Calculated results with some random noise added

Crystal & Space group & System & Functional & Remark & Result \\
\hline
HfZrO4 & Pc & diffusing Al interstitials in the +3 charge state, ordered ferroelectric & approximate r2SCAN & - & energy barrier for diffusion (excluding formation) (along [1 0 0]) 2.05 eV \\
GaSb & F-43m & interstitial bromine diffusion, zinc-blende, charge -1 & approximate r2SCAN & In r2SCAN, at the highest saddle, a mostly filled level lies 0.26 eV above the host's conduction edge, so with that method's gap the defect may not hold this charge there & migration barrier (in all three dimensions) 0.59 eV \\